Estimates, from a fitted model

# ML-estimated E_g [electronvolts]; ML-estimated compression modulus [gigapascals]; ML-estimated melting point [K]; ML-estimated highest zone-center phonon frequency [cm⁻¹]; ML-estimated average atomic volume [Å³]
Tl2Co2Mo3O12, 2.34 38.6 1163 929 15.97
Tb2Te7Ge2, 0.45 32.6 1139 235 31.0
Zr2N2Se0.8S0.2, 2.50 158 2371 631 15.02
Nd4Ti3AgSbS15, 1.24 70 1453 418 21.4
TbSbS3, 1.47 49.1 1252 332 23.4
BaLaDyO4 (P2_12_12_1, No. 19), 4.94 103 2254 596 16.73
InP0.9Si0.1, 1.31 70 1157 410 24.9
BaZrS0.5Se2.5, 1.33 60 1677 324 27.3